{"formula": "Fm-3m Ag(110) on R-3 Zn2SiO4(21-31)", "xc": "ML-r2SCAN+rVV10 with HSE06 band edges", "remark": "this method failed a lab check", "EF − Ev at the interface [eV]": 3.10}